Surrogate-model predictions

1. AlB2-type yttrium disilicide (10-11)/TmTl(110) interface: estimated r2SCAN+rVV10 work of separation 1.81 J/m²
2. Ta2Te3(20-1)/Pt2Ge(10-10) interface: estimated r2SCAN+rVV10 work of separation 1.14 J/m²